Estimates, from a fitted model

For each compound: ML-estimated fundamental band gap [eV]; ML-estimated thermal conductivity [W/(cm K)]; ML-estimated optical dielectric constant; ML-estimated melting temperature [K]
Sb1.8Bi0.2S3 [#62], 1.51, 0.0091, 12.5, 850
BiNaCs2Br6, 2.63, 0.00309, 3.68, 890
Te15Zr2Ga6Sn, 0.62, 0.0087, 11.1, 1100
N21B6Sb2, 3.73, 0.064, 3.51, 700
GaN0.85Sb0.15, 1.47, 0.171, 6.7, 1700
AgAl0.64In0.36Te2, 1.66, 0.0079, 7.6, 1100
Ca0.04Mg1.96NbN3, 2.55, 0.051, 6.5, 1900
C0.9Si0.1, 4.38, 4.84, 6.0, 2200